ML-DFT-r2SCAN predicts that CuAlBPN4 (space group I-4) has a bulk modulus of 260 GPa.

ML-HSE06 on a learned potential's paths gives H diffusion via vacancies in La(OH)2F (space group P2_1/m) (ion charge: 1, path: the easiest) a migration barrier of 0.52 eV.

ML-DFT-PBEsol gives Ti5In4C3 (space group R-3m) a resistivity at 300 K of 17.4 μΩ cm.

ML-DFT-r2SCAN gives the (021) face of KTa3O8 (space group Cmcm) an ionization potential of 6.66 eV.

ML-DFT-r2SCAN gives the (100) face of Hf6Zr9Co16Ge7C (space group Fm-3m) a work function of 3.81 eV.

ML-r2SCAN+rVV10 gives the (01-12) surface of Mg2Al2Se5 (space group P-3m1) a surface energy of 0.51 J/m2.

ML-HSE06 on a learned potential's paths predicts that diffusion of interstitial As in AsSb4Te7 (space group P-3m1) (ion charge: 2, path: the easiest) has a migration barrier of 0.72 eV.

ML-DFT-r2SCAN predicts that the (-121) surface of Hf3Cu3Se2N2 (space group P-1) has a surface energy of 0.83 J/m2.